Approximate values: calculated results with some random noise added.

The approximate r²SCAN value of the grain boundary segregation free energy for a solid solution of barium in gold at a temperature of 550 K is -1.43 eV.
The value we adopt for the approximate HSE06 binding energy (N_C (q = +1) + N_C (q = +1) ⇌ (N_C-N_C) (q = +2), energy cost of separating the pair) of N on C's site next to N on C's site in 4H-SiC (P63mc) is -0.60 eV.
Here the E_mig for 3D diffusion for H migration by the interstitial mechanism in GeO2 (P3121, α-quartz, charge +1) is given by approximate r²SCAN as about 0.3 eV.
With exchange and correlation described by approximate HSE06+SOC, the valence-band offset (Al0.5Ga0.5Sb minus GaSb) for AlxGa1−xSb (x = 0.5)/GaSb grown on In0.125Ga0.875Sb(110) is about -0.12 eV.
For the N–In complex (N_O–In_Sn) in alpha-SnO, the (0/-) CTL above the VBM at the approximate HSE06 level of theory is 0.98 eV.
We report the approximate r²SCAN E_mig within the (0 0 1) plane for interstitial F (F_i) diffusion in wurtzite BeO (P6_3mc, q=-1) as about 0.01 eV.
With approximate r²SCAN, the activation energy of diffusion for V_Nb-mediated Cr_Nb diffusion in bcc Nb (Im-3m) is 3.27 eV.
The entry for N on O's site next to interstitial H in monoclinic ZrO2 (P21/c) (remark: N_O–H_i(+5) may not be converged) records the approximate r²SCAN (5+/2+) CTL above the VBM as 1.3 eV.
[approximate r²SCAN] The most negative segregation energy for a solid solution of boron in ruthenium at a temperature of 750 K is -2.45 eV.
The value we adopt for the approximate HSE06 binding energy (Fermi energy at the conduction band edge, energy cost of separating the pair) of the P–P complex (P_Si–P_Si) in HfSiO4 (I4_1/amd) (remark: some electrons of P_Si–P_Si(-6) may be the host's own; P_Si–P_Si(-6) may not be converged; the host may rearrange around P_Si–P_Si(-6); some electrons of P_Si(-5) may be the host's own; P_Si(-5) may not be converged) is -1.94 eV.
Estimated Schottky barrier to the conduction band for single-layer WSe2 on a NiTe2 electrode (remark: this method failed a lab check: a barrier's change between two contacts, against spectra) (approximate r²SCAN+rVV10 with HSE06 band edges): 1.5 eV.
Property: segregation energy relative to the bulk; system: Sn substituting for Ge in plane 2 (site 2, 4 Ge neighbors) at the a-Ti0.50Ge0.50/Ge interface, sample 1; approximate r²SCAN (VASP, unrelaxed) value: about -0.13 eV.
For the upper limit of the migration energy for three-dimensional diffusion for interstitial Zr (Zr_i) diffusion in θ-Al2O3 (C2/m, q=+2), the approximate r²SCAN value is 2.8 eV.
In approximate r²SCAN+rVV10, the work of separation per unit area associated with tetragonal YB4 (100) on top of orthorhombic Bi2O2S (021) (remark: this method failed a lab check: work of separation) is 2.33 J m-2.
System: In0.125Al0.125Ga0.75As/In0.4375Al0.5625As0.0625P0.9375 on GaAs(001); functional: approximate HSE06+SOC; valence-band offset (In0.125Al0.125Ga0.75As minus In0.4375Al0.5625As0.0625P0.9375): 0.7 eV.
Question: For interstitial Na (Na_i) diffusion in rutile TiO2 (P4_2/mnm, q=+1), what is the upper limit of the migration energy for three-dimensional diffusion in approximate r²SCAN? Answer: about 1.2 eV.
According to approximate r²SCAN, the activation energy of diffusion for V_Al-mediated Cr_Al diffusion in fcc Al (Fm-3m) (remark: The lowest form has the vacancy as far from the guest as the definition allows, so they may repel, and be kept together only by the definition) equals 2.68 eV.
